ML-r²SCAN predicts that RbNbO3 (#186) has an effective mass of electrons of 1.08 m₀.